Learned estimates of DFT results for materials that may not exist (not calculations)

Formula, Space group, System, Functional, Remark, Result
amorphous Sn0.75Zr0.25O2, -, -, ML-r²SCAN+rVV10, a learned potential made the glass, density 6.3 g/cm³
amorphous SiO2/HfO2 stack with an oxide layer whose cations are 50% sodium and 50% vanadium, -, -, ML-DFT (r2SCAN), a learned potential made the glass; this method failed a lab check; the HfO2 is largely crystalline, threshold shift -1.10 V
hexagonal PbSi2GaAl3O11, P63mc, (10-10) facet, ML-DFT (r2SCAN), -, ionization energy 6.6 eV
ZrNi2Ga/SiGe(110) interface, -, -, ML-r²SCAN with HSE06 band edges, this method failed a lab check, electron barrier 0.6 eV
trigonal ZnCu6Zr2, P-3m1, -, ML-DFT (r2SCAN), -, formation energy -0.1 eV per atom
orthorhombic cadmium orthovanadate, Cmce, Gd_{Cd} center, "an ML model of the study of a defect (r²SCAN, against HSE06's band edges, with one trapped carrier's self-interaction removed)", further charges may be stable, "defect's formation energy in mid-gap, under the growth that favours it -0.5 eV"
rhombohedral ordered CaTe0.5Se0.5, R3m, Se_{Ca} center, ML-hybrid DFT (HSE06), further charges may be stable, transition level above valence band (+1/0) 0.7 eV
Y3ZnH9PbO11, C2/c, "(100) surface, from the bulk band edges", ML-hybrid DFT (HSE06), -, ionization energy 6.3 eV
monoclinic AuPtInLa, C2/c, -, ML-DFT (r2SCAN), -, predicted band gap 0.0 eV
trigonal PtBaP2S8, P-3, -, ML-DFT (r2SCAN), -, hole mass 1.5 m_e
triclinic Cu6CdZn2P24, P-1, -, ML-r²SCAN+rVV10, -, bulk modulus 86 GPa
monoclinic MnSr2SiO5, P21/c, "oxygen vacancy diffusion, ion charge: -2, path: the easiest", ML-HSE06 on a learned potential's paths, -, migration barrier 0.7 eV
YCuAg6, P4/mmm, (111) surface, ML-DFT (r2SCAN), -, surface energy 1.0 J/m²
Rb4GeSiO6, Cm, Rb on Ge's site, ML-r²SCAN with HSE06 band edges, further charges may be stable, transition level above valence band (0/-1) 2.3 eV
triclinic C10H13FO2S, P-1, -, ML-r²SCAN+rVV10, -, hole mass 10 m_e
rhombohedral AlInSr3O6, R-3c, -, ML-DFT (r2SCAN), -, static dielectric constant 13
"P63mc BeO(11-20) on P63/mmc TlInS2(10-10), fit 2", -, -, ML-r²SCAN+rVV10 with HSE06 band edges, -, valence offset (film less substrate) -3.2 eV
orthorhombic LiGdSnTe3, Cmcm, -, ML-hybrid DFT (HSE06), -, electronic permittivity 11
amorphous Si86Ge8P6 oxide, -, -, ML-DFT (r2SCAN), a learned potential made the glass, static dielectric constant 3.9
hexagonal CaSHI, P63mc, -, ML-r²SCAN+rVV10, -, predicted band gap 4.2 eV
Ba8CuN2, Cc, -, ML-r²SCAN+rVV10, -, formation energy -0.3 eV per atom
hexagonal TaTi4Ga12B4W3, P6/mmm, -, ML-DFT (r2SCAN), -, plasma frequency 3.1 eV
monoclinic HgLiO, C2/m, (113) facet, ML-DFT (r2SCAN), -, surface energy 0.4 J/m²
Au2Pb on c-BN(001), -, -, ML-DFT (r2SCAN), -, interface energy 4.9 J/m²
NiTeO2, P1, -, ML-r²SCAN+U, -, formation energy -0.9 eV per atom
tetragonal Rh5Sr4O15, P4/m, (001) facet, ML-DFT (r2SCAN), -, surface energy 1.1 J/m²
trigonal SnZrNiO6, P312, -, ML-r²SCAN+U, -, formation energy -2.0 eV per atom
triclinic C14H20BClFeSHf, P-1, -, ML-r²SCAN+rVV10, -, electron effective mass 12 electron masses
triclinic GeTe7Se8O32, P1, -, ML-DFT (r2SCAN), -, mean lattice thermal conductivity with one isotope of each element at 300 K by the Boltzmann equation in r2SCAN 1.3 W/(m K)
KNa3ScIn3Se8, Cc, -, ML-r²SCAN+rVV10, without LO-TO splitting, highest zone-center phonon 280 cm⁻¹
amorphous Zn0.64Ga0.18In0.14Sn0.04O1.2, -, -, ML-DFT (r2SCAN), a learned potential made the glass, static dielectric constant 13
monoclinic InTl3S3, P21/m, "neutral Vac_{S} center, under sulfur-rich conditions", ML-DFT (r2SCAN), -, formation energy 2.0 eV